These calculated values have been blurred a little, so none is exact

Within approximate HSE06, a V_Al vacancy beside gallium at an aluminum site in alpha-Al2O3 (remark: Ga_Al–v_Al can rearrange into a lower defect; v_Al can rearrange into a lower defect) is found to have a binding energy (positive if they attract) (Fermi level at mid-gap) of -0.23 eV.
Within approximate HSE06, the As-on-Si substitution in the first coordination shell of As on the Si sublattice in diamond cubic Si in Fd-3m is found to have a charge-conserving binding energy for As_Si(+1) + As_Si(+1) → As_Si–As_Si(+2) of -0.36 eV.
An extra H atom between lattice sites next to a single W atom replacing Mo in 2H-MoS2 in P63/mmc was studied in approximate HSE06, where its binding energy when E_F lies at the valence band's top equals -0.16 eV.
Within approximate HSE06, Al on Ga's site next to a vacancy of Ga in InGaZnO4 in P2/m (an ordered alloy) (remark: the host may rearrange around Al_Ga–v_Ga(0); Al_Ga–v_Ga can rearrange into a lower defect; the host may rearrange around v_Ga(0); v_Ga can rearrange into a lower defect) is found to have a binding energy when E_F lies at mid-gap of 0.07 eV.
Within approximate HSE06, the Ga_Hf-Ti_Hf complex in Hf0.5Zr0.5O2 in hafnia's polar orthorhombic form, with Hf and Zr in alternate (001) planes is found to have a binding energy of the complex formed via Ga_Hf(0) + Ti_Hf(0) → Ga_Hf–Ti_Hf(0) of 0 eV.
Within approximate HSE06, the first-neighbour pair formed by the F_O substitutional defect and N at a site normally held by O in tetragonal rutile SnO2 is found to have an energy lowering upon pairing, F_O(+1) + N_O(0) → F_O–N_O(+1) of 0.48 eV.
Within approximate HSE06, B in place of one Si atom paired with C on the O site in α-quartz SiO2 is found to have a defect-pair binding energy for B_Si(-1) + C_O(-1) → B_Si–C_O(-2) of -1.03 eV.
The 1NN complex of one Ti atom in place of a host Zr atom with one F atom in place of a host O atom in m-ZrO2 was studied in approximate HSE06, where its binding energy of the complex formed via F_O(+1) + Ti_Zr(0) → F_O–Ti_Zr(+1) equals 0.05 eV.
Within approximate HSE06, the F_C-F_i complex in 4H-SiC is found to have a fixed-charge binding energy for F_C(+3) + F_i(-1) → F_C–F_i(+2) of 5.18 eV.
An extra N atom between lattice sites paired with a single H interstitial at nearest-neighbour distance in baddeleyite-type HfO2 was studied in approximate HSE06 (remark: H_i–N_i can rearrange into a lower defect; N_i can rearrange into a lower defect), where its binding energy with the Fermi level at the host's own trapped hole's level equals -0.62 eV.
C in place of one N atom paired with an O vacancy in sinoite (Si2N2O) was studied in approximate HSE06, where its E_B (neutral) equals 0.03 eV.
Within approximate HSE06, the first-neighbour pair formed by As substituting for Te and Ga at a site normally held by Cd in zinc-blende CdTe in F-43m is found to have a binding energy of the neutral pair of 1.71 eV.
Within approximate HSE06, a fluorine atom at an interstitial site beside a B_Si substitution in zinc-blende SiGe (an ordered alloy) (remark: B_Si–F_i can rearrange into a lower defect; B_Si(-1) can rearrange into a lower defect; F_i can rearrange into a lower defect) is found to have a binding energy of the pair in charge state -2 of -0.68 eV.
Within approximate HSE06, the nearest-neighbour configuration of the O monovacancy and the F_O substitutional defect in anatase TiO2 is found to have an energy gain upon F_O(+1) + v_O(+2) → F_O–v_O(+3) of 0.3 eV.
The V_Ca-V_F pair in fluorite CaF2 was studied in approximate HSE06 (remark: the host may rearrange around v_Ca(0)), where its binding energy, neutral complex from neutral partners equals 6.93 eV.
The C_As-V_As pair in zinc-blende AlAs in F-43m was studied in approximate HSE06, where its binding energy (positive if they attract) (C_As(-1) + v_As(+3) → C_As–v_As(+2)) equals 0.95 eV.